amorphous Ti69Ba31 oxide
functional: ML-r2SCAN+rVV10
remark: a learned potential made the glass
elastic modulus: 78 GPa

KNbO3/CaZr0.25Ti0.75O3 on KTa0.5Sb0.5O3(001)
functional: an ML model of a dielectric-dependent hybrid + spin-orbit coupling
remark: this method failed a lab check
CBO (CaZr$_{0.25}$Ti$_{0.75}$O$_3$ relative to KNbO$_3$): 0.86 eV

rhombohedral As$_2$Te$_2$S [R-3m, no. 166], As vacancy (Va$_{As}$) diffusion, ion charge: 3, path: the easiest
functional: ML-HSE06 on a learned potential's paths
E$_{mig}$: 0.89 eV

In0.4375Ga0.5625P/AlAs0.1875P0.8125 on GaAs(001)
functional: ML-HSE06 + spin-orbit coupling
remark: this method failed a lab check
VBO (In$_{0.4375}$Ga$_{0.5625}$P relative to AlAs$_{0.1875}$P$_{0.8125}$): 0.35 eV

Mg$_2$Si(110) [Fm-3m]/WSe$_2$(0001) [P6$_3$/mmc] heterointerface
functional: ML-r2SCAN+rVV10 with HSE06 band edges
VBO (Mg$_2$Si relative to WSe$_2$): 0.89 eV

β-Al$_{0.5}$In$_{0.5}$GaO$_3$/β-Al$_{1.5}$In$_{0.5}$O$_3$, strained to β-Ga$_2$O$_3$ (001)
functional: an ML model of a dielectric-dependent hybrid + spin-orbit coupling
remark: this method failed a lab check
CBO (β-Al$_{1.5}$In$_{0.5}$O$_3$ relative to β-Al$_{0.5}$In$_{0.5}$GaO$_3$): 0.84 eV

hexagonal Li$_7$Ag$_2$P$_3$ [P6$_3$cm, no. 185]
functional: ML-r2SCAN+rVV10
ΔH$_f$: -0.60 eV per atom

Pmn21 Cu2ZnSiS4(010) on P63mc ZnS(0001)A [4H polytype]
functional: ML-r2SCAN+rVV10
remark: this method failed a lab check
work of separation per unit area: 0.62 J m-2